# Machine-learning estimates for possibly hypothetical materials (not first-principles results)

Calculations on Mn$_{7}$Be$_{8}$NbZn$_{7}$Pd [Pmc2$_{1}$] with ML-PBEsol yield an electronic density of states at the Fermi level N(E$_{F}$) of 0.48 per eV per atom.

Calculations on Tl$_{2}$Zr$_{2}$TaSi$_{5}$ [P4/nmm] with ML-r2SCAN yield an electronic density of states at the Fermi level N(E$_{F}$) of 0.31 per eV per atom.